Estimated by a model fitted to DFT

3C-SiC (space group F-43m, cubic), V_{Si}-mediated Sr_{Si} diffusion, 2+ charge state by surrogate HSE06 hybrid DFT => migration barrier 5.77 eV
m-HfO2, defect pair of N incorporated on the O sublattice and a Be interstitial (N_{O}–Be_{i}) by ML-HSE06 hybrid DFT (remark: shallow levels aren't counted) => transition level above valence band (+4/+1) 1.02 eV